Values estimated by a neural network for possibly hypothetical materials (not first-principles results):

1. SrRh4Se8 (C2/m): ML-r2SCAN mh* (DOS) 2.21 m₀
2. Ba2Ti13O22 (R-3c): ML-r2SCAN mh* (DOS) 10.8 m₀
3. Y3Mn2O8 (R-3m): ML-r2SCAN+U mh* (DOS) 4.1 m₀
4. NaPuNpTlSe₄ (P2₁/m): ML-r2SCAN+rVV10 mh* (DOS) 1.99 m₀
5. Rb₄Nd₂Po₄Te₃Pb₂ (Cc): ML-r2SCAN+rVV10 mh* (DOS) 1.25 m₀
6. LiBa₂AuN₂ (P4₂/mnm): ML-r2SCAN mh* (DOS) 2.90 m₀
7. K₃Re₆AsO₁₃F₂₂ (P2₁/m): ML-r2SCAN+rVV10 mh* (DOS) 15.3 m₀
8. BiRhF₇ (P2₁/c): ML-r2SCAN mh* (DOS) 7.1 m₀
9. Ca₄La₃Ag₅F₂₂ (P6̄): ML-r2SCAN mh* (DOS) 22.2 m₀
10. RbCuHfSe₂S (Cmcm): ML-r2SCAN mh* (DOS) 0.98 m₀
11. RaZnF₄ (Cmc2₁): ML-r2SCAN mh* (DOS) 9.1 m₀
12. Mn₉H₂₀F₂O₄Ti (P1̄): ML-r2SCAN+rVV10 mh* (DOS) 8.1 m₀